1. amorphous Si0.1Zr0.9O2/InAs insulator-semiconductor interface: ML-r2SCAN with hybrid band edges (remark: a learned potential made the glass; this method failed a lab check) E_c(insulator) - E_c(semiconductor) 3.02 eV
2. amorphous Al0.9Si0.1O1.55/InGaAs2 insulator-semiconductor interface: ML-r2SCAN with hybrid band edges (remark: a learned potential made the glass; this method failed a lab check) E_c(insulator) - E_c(semiconductor) 3.26 eV
3. amorphous Zr0.7As0.3O1.31N0.56 on monolayer WSe2: ML-r2SCAN with hybrid band edges (remark: a learned potential made the glass; this method failed a lab check) E_c(insulator) - E_c(semiconductor) 0.64 eV
4. amorphous Be0.5Zr0.5O1.29N0.14/3C-SiC insulator-semiconductor interface: ML-r2SCAN with hybrid band edges (remark: a learned potential made the glass; this method failed a lab check) E_c(insulator) - E_c(semiconductor) 2.12 eV